Estimates, from a fitted model

For each compound: ML-estimated band gap energy [electronvolts]; ML-estimated modulus of compression [GPa]; ML-estimated Debye temperature [kelvins]; ML-estimated temperature of fusion [K]
Sb0.01Ta0.99FeO4 is 2.19 210 500 1855
Ti2Cu9B6S22 is 1.36 45 310 1045
Ba4InTa0.29P0.71O8 is 3.98 90 310 1860
AlInAg2Se4 is 1.88 50 190 1182
Co0.02Ni1.98TeO4 is 3.18 100 390 1466
SrCl0.4Br0.6F is 7.04 53 270 1226
Si0.98Ag2Sn0.02HgS4 is 2.16 57 210 1121
SrAs2Se2I3Cl is 1.98 19 140 654
DyFO (P4/nmm, no. 129) is 6.71 140 400 2358
TlSe0.92S0.08 is 0.85 25 130 775
S0.28Se0.72 is 2.05 13 150 451
Al3RbSe5 is 3.44 21 200 1189
H2Pt(IO3)6 is 2.28 33 230 623
Sc2Ga15Cu3Te24Se2 is 1.08 37 200 1098
Ca0.15Be0.85Al2O4 is 8.47 220 960 2005
Mo2BiAgO8 is 2.56 80 290 1104
AlCaRbF6 is 11.06 51 390 1249
YAsSe2O8 is 4.78 62 350 1030
Tl0.2Bi1.8Te3 is 0.19 36 160 849
Ti1.0104Hf0.0097Si0.8738Ge0.0971P0.0073O4 (I4_1/amd, no. 141) is 3.85 200 720 1716
As1.85P0.15Se3 is 1.91 19 180 627
Ni0.96Hg0.04S is 0.30 110 360 1340
Bi0.44Sb1.56Se2.73S0.27 (Pnma, no. 62) is 1.02 33 180 866
Rh0.8Sb0.2I3 is 1.22 16 130 684
CuC0.952S0.952N0.97Br0.03 is 3.85 39 260 753
Ta2GeTe5Se is 0.27 39 170 1244
Cs2Sb4Te3S4 is 1.24 20 150 793
WGd3O6Br3 is 3.40 90 270 1660
Cs2NaSbI0.24Cl5.76 is 2.99 17 170 781
Lu0.24Yb0.76VO4 is 3.70 140 420 2068
ZrS1.36Se0.64 is 1.51 38 250 1566
EuZn2KS4 is 2.05 43 250 1370